Surrogate-model predictions

We ran surrogate HSE06 on the Sn_Hf–Be_i complex in ferroelectric orthorhombic HfO2 and found that its complex binding energy ((Sn_Hf–Be_i) (q = +2) formed from Sn_Hf (q = 0) + Be_i (q = +2), energy cost of separating the pair) is 0.27 eV.